Estimates for ideal, clean interfaces

crystal  theory  remark  W_sep [J/m²]
IrO2(100) (P42/mnm) deposited on TmIn3(100) (Pm-3m)  ML-r²SCAN+rVV10  -  3.87
LiNbO2(0001) (P63/mmc) deposited on KAlF4(102) (P4/mbm)  ML-r²SCAN+rVV10  -  0.66
AlB2(10-12) (P6/mmm) deposited on Ir3Si(101) (I4/mcm)  ML-r²SCAN+rVV10  -  4.05
PdGe(101) (Pnma) deposited on Ta(110) (Im-3m)  ML-r²SCAN+rVV10  -  4.01
Mg(10-10) (P63/mmc) deposited on Sr2Si(001) (Pnma)  ML-r²SCAN+rVV10  this method failed a lab check: work of separation  0.99
Im-3m W(110) on P63/mcm Ta5N6(0001)  ML-r²SCAN+rVV10  -  2.96
Sr(10-10) (P63/mmc) deposited on Cu6Sn5(001) (C2/c)  ML-r²SCAN+rVV10  -  1.78
Pb(110) (Fm-3m) deposited on Ni2B(110) (I4/mcm)  ML-r²SCAN+rVV10  -  2.92
I4/mmm HfH2(101) on P-3m1 Ho2O2Se(0001)  ML-r²SCAN+rVV10  this method failed a lab check: work of separation  1.42
LaCu2(0001) (P6/mmm) deposited on BaSe3(101) (P-421m)  ML-r²SCAN+rVV10  this method failed a lab check: work of separation  3.32
Pm-3m TiRe(100) on Pm-3m NbO(100)  ML-r²SCAN+rVV10  -  7.01
AgCd2GaS4(110) (Pmn21) deposited on HfS2(0001) (P-3m1)  ML-r²SCAN+rVV10  -  0.23
Au(111)/NiGe(111) interface  ML-r²SCAN+rVV10  this method has passed no lab check, and failed one on pairs that react  2.18
ThNi2(10-11) (P6/mmm) deposited on WSi2(101) (I4/mmm)  ML-r²SCAN+rVV10  -  3.25
Cu3Au(111) (Pm-3m) deposited on CsS(010) (Immm)  ML-r²SCAN+rVV10  this method failed a lab check: work of separation  0.8
MnPt(101) (P4/mmm) deposited on TaSb2(20-1) (C2/m)  ML-r²SCAN+rVV10  -  2.23
Pm-3m PdCu3(110) on Fm-3m YH2(110)  ML-r²SCAN+rVV10  -  2.86
In(101) (I4/mmm) deposited on KF(100) (Fm-3m)  ML-r²SCAN+rVV10  this method failed a lab check: work of separation  0.28
Im-3m Ta(111) on Im-3m W(110)  ML-r²SCAN+rVV10  -  5.36
LiGa(110) (Fd-3m) deposited on PtSn(10-11) (P63/mmc)  ML-r²SCAN+rVV10  -  2.22
LiPb(11-20) (R-3m) deposited on CuInSe2(110) (I-42d)  ML-r²SCAN+rVV10  this method failed a lab check: work of separation  0.71
CaS(100) (Fm-3m) deposited on KCl(100) (Fm-3m)  ML-r²SCAN+rVV10  -  0.26
ZnPtF6(01-12) (R-3) deposited on BiVO4(010) (Pbcn)  ML-r²SCAN+rVV10  -  0.77
Pm-3m YPt3(110) on P4/nmm BiOBr(001)  ML-r²SCAN+rVV10  this method failed a lab check: work of separation  0.86